Surrogate-model predictions

According to ML-r2SCAN+rVV10, Pm-3n Mo3Si(111) on P63/mmc MoTe2(0001) (remark: this method failed a lab check: work of separation) has an interface separation energy of 1.4 J m-2.

At the ML-r2SCAN+rVV10 level, α-Co2Si(001)/body-centered cubic vanadium(110) shows an interface separation energy of 5.4 J m-2.

At the ML-r2SCAN+rVV10 level, body-centered cubic potassium(100)/monoclinic hafnium triselenide (001) (remark: this method failed a lab check: work of separation) shows an interface separation energy of 1.2 J m-2.

At the ML-r2SCAN+rVV10 level, gold(111) on lithium aluminate (100) (remark: this method failed a lab check: a work of adhesion's change between two substrates) shows a work of interfacial separation per unit area of 0.5 J m-2.

At the ML-r2SCAN+rVV10 level, Fm-3m DyH2(110) on Cmcm TiSi2(021) shows an interface separation energy of 1.9 J m-2.

At the ML-r2SCAN+rVV10 level, body-centered cubic lithium(110)/trigonal IrGe4(10-10) shows an interface separation energy of 2.2 J m-2.

At the ML-r2SCAN+rVV10 level, hexagonal Ta2AlC(0001)/cubic Laves phase LuIr2(111) shows an interface separation energy of 6 J m-2.

According to ML-r2SCAN+rVV10, cubic ZrRu(111)/FeB-type titanium monoboride (101) has an interface separation energy of 4.9 J m-2.

According to ML-r2SCAN+rVV10, trigonal hafnium ditelluride (0001)/hexagonal tantalum disilicide (0001) has an interface separation energy of 0.8 J m-2.

According to ML-r2SCAN+rVV10, orthorhombic Ru5Si3(100)/trigonal AgScSe2(10-12) (remark: this method failed a lab check: work of separation) has an interface separation energy of 2.4 J m-2.

According to ML-r2SCAN+rVV10, I4/mcm CuAl2(110) on Fd-3m NdMg2(110) has an interface separation energy of 2.3 J m-2.

At the ML-r2SCAN+rVV10 level, P6/mmm LaZn5(11-21) on P42/mnm GeO2(110) (remark: this method failed a lab check: work of separation) shows an interface separation energy of 1.6 J m-2.

According to ML-r2SCAN+rVV10, MgCu2-type YNi2(100)/cubic scandium antimonide (100) has an interface separation energy of 2 J m-2.

At the ML-r2SCAN+rVV10 level, orthorhombic Ti9Se2(100)/tetragonal Y2BiO2(101) shows an interface separation energy of 2.4 J m-2.

At the ML-r2SCAN+rVV10 level, face-centered cubic thorium(100)/hexagonal zirconium(0001) shows an interface separation energy of 2.6 J m-2.

According to ML-r2SCAN+rVV10, P213 CoSi(110) on Pm-3m HoHg(110) has an interface separation energy of 2.7 J m-2.

According to ML-r2SCAN+rVV10, Pm-3m Pd3Sn(100) on P42/mnm V8N(100) has an interface separation energy of 4.8 J m-2.

According to ML-r2SCAN+rVV10, tetragonal tantalum dioxide (100)/δ-TaNi3(001) has an interface separation energy of 2 J m-2.

At the ML-r2SCAN+rVV10 level, orthorhombic AlGaN2(100) [wurtzite (11-20)]/tetragonal Na2HgO2(001) shows an interface separation energy of 0.7 J m-2.

According to ML-r2SCAN+rVV10, Ir(001) on C-ended W2C(110) (ζ-Fe2N structure) (remark: this method has passed no lab check, and failed one on pairs that react) has a work of interfacial separation per unit area of 4.5 J m-2.

According to ML-r2SCAN+rVV10, Im-3m Cs(110) on Pa-3 PdAs2(100) has an interface separation energy of 1.1 J m-2.

According to ML-r2SCAN+rVV10, P-6m2 WC(10-10) on I4mm Pb2ZrTiO6(110) [perovskite (100)] (remark: this method failed a lab check: work of separation) has an interface separation energy of 1.4 J m-2.

At the ML-r2SCAN+rVV10 level, P4/mmm NbIr(101) on P63/mmc TaS2(0001) shows an interface separation energy of 2.6 J m-2.

At the ML-r2SCAN+rVV10 level, fcc copper(111)/cubic Nb3Pt(111) shows an interface separation energy of 3.6 J m-2.